MgNb2Ni18Mo3 (Pca21) by ML-r2SCAN meta-GGA → energy of formation -0.13 eV/atom
monoclinic Ag8Cd7SbO16 (C2/m), (010) surface plane by ML-r2SCAN meta-GGA → surface energy 0.79 J/m2
orthorhombic ordered Ba2In5PSe7.5S0.5 (Pmm2) by ML-HSE06 hybrid DFT → predicted band gap 1.87 eV
Ba3Ag2Se4 (C2/m) by ML-r2SCAN and r2SCAN+rVV10 → static permittivity 14.0
monoclinic Ca3NiIrO6 (C2/c) by ML-HSE06 hybrid DFT → electronic permittivity 4.58
monoclinic PdGeSeS2 (C2/m) by ML-r2SCAN+rVV10 → predicted band gap 1.25 eV
glassy 37Ga2O3–63ZnO (mol%) by ML-r2SCAN meta-GGA (remark: a learned potential made the glass) → static dielectric constant 11.9
glassy Ge38Si12Se31S19 by an ML model of a learned potential → density 3.77 g/cm³